orthorhombic Ca2Sn3 (Imma) / ML-r2SCAN / R(633 nm) 59.0 %
orthorhombic TiTa3Ru4 (Pmmm) / ML-r2SCAN / R(633 nm) 47.9 %
orthorhombic TaPo5 (Cmcm) / ML-r²SCAN+rVV10 / R(633 nm) 48.5 %
tetragonal Sr2Pt4AgSb3 (P-4m2) / ML-r2SCAN / R(633 nm) 49.1 %